Compound & Space group & Theory & Predicted E$_{g}$ (direct) [eV] \\
\hline
ScSbSe$_{3}$ & P2$_{1}$/m & ML-HSE06 & 1.51 \\
LiI·2H2O & P-1 & ML-r2SCAN+rVV10 & 4.54 \\
Cu$_{2}$Si$_{2}$O$_{5}$ & Aea2 & ML-r2SCAN+U & 2.44 \\
KHf$_{2}$N$_{3}$ & P$\bar{3}$m1 & ML-r2SCAN & 2.75 \\
KTlO & C2/m & ML-r2SCAN+rVV10 & 2.00 \\
BiCuSe2 & P2/m & ML-r2SCAN+rVV10 & 0.53 \\
CaSiN2 & P212121 & ML-HSEsol & 4.91 \\
CsGeMgBiTe & Pnma & ML-HSE06+D3 & 1.12 \\